| Compound | Symmetry | System | Theory | ΔH$_{sol}$ (elemental solute reference) [eV] |
|---|---|---|---|---|
| Ag | P63/mmc | dilute Si solute | ML-r2SCAN | 0.79 |
| hexagonal Ru (ruthenium metal) | P6/mmm | dilute limit of Al doping | ML-r2SCAN | -0.66 |